These calculated values have been blurred a little, so none is exact

- baddeleyite-type HfO2, Sr incorporated on the Hf sublattice next to Si incorporated on the Hf sublattice: approximate HSE06 (remark: some electrons of Si_Hf–Sr_Hf(-4) may be the host's own; some electrons of Si_Hf(-2) may be the host's own) association energy (positive if bound) for Si_Hf (q = -2) + Sr_Hf (q = -2) ⇌ (Si_Hf-Sr_Hf) (q = -4) -0.55 eV